Estimates for ideal, clean interfaces

Calculations on CuZn(110) on RuB2(210) (ruthenium diboride structure) with ML-r2SCAN+rVV10 (remark: this method has passed no lab check, and failed one on pairs that react) yield a separation work of 2.94 J m-2.
With ML-r2SCAN+rVV10, we obtain for Fd-3m MgCu2 (111) on Fm-3m Na2Te (111) (remark: this method failed a lab check: work of separation) an ideal work of separation (W_sep) of 1 J m-2.
With ML-r2SCAN+rVV10, we obtain for I4/mmm TiAl3 (001) on Fm-3m GdSb (100) an ideal work of separation (W_sep) of 2.18 J m-2.
Calculations on P63/mmc Ti2AlC (0001) on P212121 BeO2H2 (011) with ML-r2SCAN+rVV10 (remark: this method failed a lab check: work of separation) yield an ideal work of separation (W_sep) of 1.75 J m-2.
Calculations on In (101) in contact with TiAl-terminated Ti3AlC (001) (antiperovskite structure) with ML-r2SCAN+rVV10 (remark: this method has passed no lab check, and failed one on pairs that react) yield a separation work of 2.04 J m-2.
With ML-r2SCAN+rVV10, we obtain for P63/mmc Os (0001) on Fd-3m Si (100) (remark: this method failed a lab check: work of separation) an ideal work of separation (W_sep) of 3.63 J m-2.
Calculations on F-43m AlAs (110) on Pbcm TlF (100) with ML-r2SCAN+rVV10 yield an ideal work of separation (W_sep) of 0.26 J m-2.
With ML-r2SCAN+rVV10, we obtain for Fd-3m MgAl2O4 (100) on Fm-3m CaS (100) an ideal work of separation (W_sep) of 1.48 J m-2.
Calculations on Im-3m W (100) on P-31m Ta2N (0001) with ML-r2SCAN+rVV10 yield an ideal work of separation (W_sep) of 6.01 J m-2.
With ML-r2SCAN+rVV10, we obtain for Cmcm HfGe2(010) on Fm-3m HoS(100) an ideal work of separation (W_sep) of 2.31 J m-2.
Calculations on Pm-3m BaMoO3(110) on Ama2 Sr2SnS4(100) with ML-r2SCAN+rVV10 (remark: this method failed a lab check: work of separation) yield an ideal work of separation (W_sep) of 1.02 J m-2.
Calculations on Pm-3m NbIr3 (100) on Pnma SnS (100) with ML-r2SCAN+rVV10 (remark: this method failed a lab check: work of separation) yield an ideal work of separation (W_sep) of 2.24 J m-2.